Estimates from a network trained on simulations for possibly hypothetical materials.

tetragonal YSi2(001) with a ZnF2(100) overlayer | ML-r2SCAN+rVV10 (remark: this method failed a lab check) | work of separation: 1.14 J/m²